Read every value below as a machine-learned estimate of what the stated method would give, not as a calculation or measurement. Some random noise has been added.

The surrogate r2SCAN functional places the segregation energy (energy change on moving the dopant from inside the semiconductor to its most stable interface site) for substitutional Sn at the interface between V (bcc) and Si(110) (remark: an idealized interface) at -0.4 eV.
For reference, the surrogate r2SCAN dopant segregation energy for an interstitial Ti atom where GdSi (FeB type) meets Ge(110) (remark: an idealized interface) is -3.7 eV.
According to surrogate r2SCAN, the interfacial segregation energy (energy at the preferred interface site, taking the semiconductor interior as zero) for an interstitial Ta atom located at the Si(100)/WSi2 boundary (remark: an idealized interface) equals about -2.8 eV.
Surrogate r2SCAN puts the segregation energy per dopant atom for an extra Zr atom between lattice sites at the interface of SiGe(110) with an overlayer of Lu (remark: an idealized interface) at -2.2 eV.
The entry for Mo3Si (A15) on Ge(111) with one N atom in place of a host Ge atom at the interface (remark: an idealized interface) records the surrogate r2SCAN interfacial segregation energy (energy at the preferred interface site, taking the semiconductor interior as zero) as -2.57 eV.
For an interstitial Cu atom at an interface site in the ReSi/SiGe(100) stack (remark: an idealized interface), the minimum segregation energy (interface minus semiconductor interior, at the most favourable site) expected from surrogate r2SCAN is -1.9 eV.
The predicted interface segregation energy for Cu at an interstitial site at the interface of V4As3 on Si(111) (remark: an idealized interface), using surrogate r2SCAN, is -1.34 eV.
